Machine-learning estimates, not calculations

cubic InP (space group F-43m), extra Co atom between lattice sites directly beside the S_P substitutional defect by estimated HSE06 (remark: shallow levels aren't counted) → +2/0 thermodynamic level below the CBM 0.01 eV
polar orthorhombic HfO2, F_O-Fe_i pair by ML-estimated HSE06 (remark: shallow levels aren't counted) → E(-1/-3) − E_VBM 5.51 eV
zinc-blende SiC, Mg_Si substitutional defect and Cl on the C sublattice on neighbouring sites by estimated HSE06 → binding energy (positive if they attract) (Cl_C(+2) + Mg_Si(-2) → Cl_C–Mg_Si(0)) 3.22 eV
CaF2 (space group Fm-3m), nearest-neighbour configuration of one C atom in an interstitial position and a single C interstitial by ML-predicted HSE06 → neutral binding energy 2.34 eV
wurtzite GaN, chlorine atom at an interstitial site beside aluminum on the gallium site by ML-predicted HSE06 → binding energy (positive if they attract) (Al_Ga(0) + Cl_i(+1) → Al_Ga–Cl_i(+1)) 0.26 eV
ZrO2 (space group P21/c), interstitial Ru diffusion, monoclinic, charge +2 by estimated r2SCAN → kinetic barrier to long-range diffusion 3.47 eV
GaAs, interstitially diffusing Br, q = +3, zinc-blende by surrogate HSE06 → diffusion barrier 1.64 eV
InGaZnO4 (space group P2/m), Li_Ga-W_Zn pair, an ordered alloy by estimated HSE06 → pair binding energy (Li_Ga(-2) + W_Zn(+3) → Li_Ga–W_Zn(+1)) 2.22 eV
ZnSe, vacancy-mediated Re_Zn (V_Zn partner) in the +1 charge state, zinc-blende by estimated HSE06 → hopping barrier for long-range diffusion 2.05 eV
bulk 2H-MoS2, nearest-neighbor pair of Cl in place of one S atom and As in place of one S atom by surrogate HSE06 (remark: shallow levels aren't counted) → depth of the 0/-1 level below the CBM 0.1 eV
cuprite Cu2O, nearest-neighbour pair of C at a site normally held by O and the Be_i defect by ML-HSE06 (remark: shallow levels aren't counted) → +1/0 charge-state transition energy above the VBM 0.27 eV
α-Al2O3, Fe on Al's site next to interstitial Be by ML-estimated HSE06 → energy released by the reaction Fe_Al(0) + Be_i(+2) → Fe_Al–Be_i(+2) 0.16 eV